* a-Ge49Sb10Te21Se20: ML-r2SCAN (remark: a learned potential made the glass) static dielectric constant 27.3
* amorphous 62SnO2-38HfO2 (mol%): ML-r2SCAN (remark: a learned potential made the glass) static dielectric constant 15.9
* a-Ge18Sn11Se62Te9: ML-r2SCAN (remark: a learned potential made the glass) static dielectric constant 11.8
* amorphous As75Si17Nb8 oxide: ML-r2SCAN (remark: a learned potential made the glass) static dielectric constant 8.3
* a-K0.56Nb0.38Al0.06O1.114N0.138: ML-r2SCAN (remark: a learned potential made the glass) static dielectric constant 10.9
* amorphous 66.7SiO2-27.3B2O3-6P2O5 (mol%): ML-r2SCAN (remark: a learned potential made the glass) static dielectric constant 3.72
* amorphous 83.1WO3-10.3MgO-2.6Y2O3-4.1SiO2 (mol%): ML-r2SCAN (remark: a learned potential made the glass) static dielectric constant 10.1
* amorphous 50Ta2O5-22.4B2O3-27.6TiO2 (mol%): ML-r2SCAN (remark: a learned potential made the glass) static dielectric constant 15.5
* amorphous 70.9SnO2-16.3In2O3-12.8GeO2 (mol%): ML-r2SCAN (remark: a learned potential made the glass) static dielectric constant 14.6
* amorphous 22La2O3-36.6HfO2-25.6SiO2-15.9ZrO2 (mol%): ML-r2SCAN (remark: a learned potential made the glass) static dielectric constant 18.1
* a-Al0.5Sc0.26Mg0.24O0.606N0.516: ML-r2SCAN (remark: a learned potential made the glass) static dielectric constant 13.0
* amorphous 92ZnO-8SiO2 (mol%): ML-r2SCAN (remark: a learned potential made the glass) static dielectric constant 11.4
* a-Si33Zr31Te36: ML-r2SCAN (remark: a learned potential made the glass) static dielectric constant 19.2
* amorphous C74Si26 oxide: ML-r2SCAN (remark: a learned potential made the glass) static dielectric constant 4.17
* a-La73N27 (2.402 g/cc): ML-r2SCAN (remark: a learned potential made the glass) static dielectric constant 18.9
* a-Ti–Al–B–O–N (20.4 at.% Ti, 14.6 at.% Al, 6.7 at.% B, 29.8 at.% O and 28.6 at.% N): ML-r2SCAN (remark: a learned potential made the glass) static dielectric constant 18.9